Output of a DFT surrogate for real and hypothetical materials (not calculations)

largely disordered AgRu deposited on amorphous HfO₂, interfacial oxygen 7 nm⁻²; ML-r2SCAN (remark: a learned potential made the glass); unrelaxed work of separation 2.53 J/m^2
crystalline Ti₃CuN₄ deposited on amorphous ZrO₂; ML-r2SCAN (remark: a learned potential made the glass); unrelaxed work of separation 1.90 J/m^2
crystalline NbAlN₂ deposited on amorphous SiO₂; ML-r2SCAN (remark: a learned potential made the glass); unrelaxed work of separation 1.80 J/m^2
GaW deposited on amorphous Al₂O₃, interfacial oxygen 2 nm⁻²; ML-r2SCAN (remark: a learned potential made the glass); unrelaxed work of separation 1.41 J/m^2
CrPt deposited on amorphous HfSiO₄; ML-r2SCAN (remark: a learned potential made the glass); unrelaxed work of separation 1.44 J/m^2
crystalline PdLa deposited on amorphous ZrO₂, interfacial oxygen 4.5 nm⁻²; ML-r2SCAN (remark: a learned potential made the glass); unrelaxed work of separation 3.78 J/m^2
largely disordered Zr₃Rh deposited on amorphous Al₂O₃; ML-r2SCAN (remark: a learned potential made the glass); unrelaxed work of separation 3.91 J/m^2
crystalline HfZrN₂ deposited on amorphous ZrO₂; ML-r2SCAN (remark: a learned potential made the glass); unrelaxed work of separation 2.41 J/m^2
Pt₃Cu deposited on amorphous ZrO₂; ML-r2SCAN (remark: a learned potential made the glass); unrelaxed work of separation 1.61 J/m^2
crystalline ZrTiC₂ deposited on amorphous ZrO₂; ML-r2SCAN (remark: a learned potential made the glass); unrelaxed work of separation 2.00 J/m^2
Pb3Nb on amorphous HfO2; ML-r2SCAN (remark: a learned potential made the glass); unrelaxed work of separation 0.30 J/m^2
largely disordered Rh₃Al deposited on amorphous ZrO₂, interfacial oxygen 7 nm⁻²; ML-r2SCAN (remark: a learned potential made the glass); unrelaxed work of separation 3.58 J/m^2
ZrCu on amorphous SiO2; ML-r2SCAN (remark: a learned potential made the glass); unrelaxed work of separation 2.12 J/m^2
Ni3Zr on amorphous Al2O3; ML-r2SCAN (remark: a learned potential made the glass); unrelaxed work of separation 2.23 J/m^2
Tc₃Pd deposited on amorphous ZrO₂; ML-r2SCAN (remark: a learned potential made the glass); unrelaxed work of separation 2.04 J/m^2
largely disordered Zr₃Cr deposited on amorphous HfSiO₄, interfacial oxygen 2 nm⁻²; ML-r2SCAN (remark: a learned potential made the glass); unrelaxed work of separation 2.84 J/m^2
Fe₃Zr deposited on amorphous HfO₂; ML-r2SCAN (remark: a learned potential made the glass); unrelaxed work of separation 3.17 J/m^2
crystalline La₃Zn deposited on amorphous ZrO₂; ML-r2SCAN (remark: a learned potential made the glass); unrelaxed work of separation 3.95 J/m^2
largely disordered Zr₃Rh deposited on amorphous HfO₂; ML-r2SCAN (remark: a learned potential made the glass); unrelaxed work of separation 3.86 J/m^2
largely disordered CaZr deposited on amorphous HfO₂; ML-r2SCAN (remark: a learned potential made the glass); unrelaxed work of separation 3.68 J/m^2
HfTa on amorphous Al2O3 with 7 O/nm² between them; ML-r2SCAN (remark: a learned potential made the glass); unrelaxed work of separation 2.46 J/m^2
W₃Rh deposited on amorphous HfO₂; ML-r2SCAN (remark: a learned potential made the glass); unrelaxed work of separation 2.73 J/m^2
crystalline Zr₃Ni deposited on amorphous Al₂O₃; ML-r2SCAN (remark: a learned potential made the glass); unrelaxed work of separation 3.82 J/m^2
largely disordered Mg3Ba on amorphous ZrO2; ML-r2SCAN (remark: a learned potential made the glass); unrelaxed work of separation 2.59 J/m^2